Machine-learning estimates, not calculations

{"compound": "Si", "system": "Wᵢ migration, singly positive", "method": "ML-DFT-HSE06", "migration barrier [eV]": 1.81}
{"compound": "zircon-type HfSiO₄", "system": "(Nb_Hf + S_O) complex", "method": "ML-DFT-HSE06", "remark": "shallow levels aren't counted", "transition level above valence band (+3/+1) [eV]": 1.17}
{"compound": "3C-SiC", "space_group": "F-43m", "system": "Al on Si's site next to interstitial Fe", "method": "ML-DFT-HSE06", "binding energy (positive if they attract) (between neutral defects) [eV]": 2.52}
{"compound": "GaN", "system": "(Cd_Ga + Nb_Ga) complex", "method": "surrogate DFT-HSE06", "binding energy (positive if they attract) (Cd_Ga(-1) + Nb_Ga(+2) → Cd_Ga–Nb_Ga(+1)) [eV]": 1.13}
{"compound": "alpha-Al₂O₃", "system": "(Y_Al + Clᵢ) complex", "method": "ML-DFT-HSE06", "remark": "shallow levels aren't counted", "transition level below conduction band (+3/+2) [eV]": 8.11}
{"compound": "HfO2", "space_group": "Pca21", "system": "Lu on Hf's site next to Mg on Hf's site", "method": "estimated DFT-HSE06", "remark": "shallow levels aren't counted", "transition level above valence band (0/-1) [eV]": 1.01}
{"compound": "baddeleyite (ZrO₂)", "system": "(F_O + Ga_O) complex", "method": "estimated DFT-HSE06", "binding energy (positive if they attract) (between neutral defects) [eV]": 2.48}
{"compound": "zinc-blende SiGe", "system": "(Ni_Si + Fᵢ) complex, ordered alloy phase", "method": "ML-DFT-HSE06", "binding energy (positive if they attract) (Ni_Si(0) + F_i(+1) → Ni_Si–F_i(+1)) [eV]": 0.46}
{"compound": "monoclinic Ga₂O₃", "system": "(V_Ga + Liᵢ) complex", "method": "ML-DFT-HSE06", "remark": "shallow levels aren't counted", "transition level above valence band (-1/-2) [eV]": 1.71}
{"compound": "α-quartz SiO₂", "space_group": "P3₂21, #154", "system": "(Fᵢ + Oᵢ) complex", "method": "ML-estimated DFT-HSE06", "remark": "shallow levels aren't counted", "transition level above valence band (+1/0) [eV]": 0.61}
{"compound": "bixbyite In₂O₃", "system": "(Be_In + V_O) complex", "method": "ML-estimated DFT-HSE06", "binding energy (positive if they attract) (Fermi level at the host's own trapped hole's level) [eV]": 0.38}
{"compound": "cubic diamond (C)", "system": "(As_C + Kᵢ) complex", "method": "estimated DFT-HSE06", "binding energy (positive if they attract) (between neutral defects) [eV]": 1.38}